Rh2SiB(01-11) [#164] / ML-r2SCAN / work function φ: 4.9 eV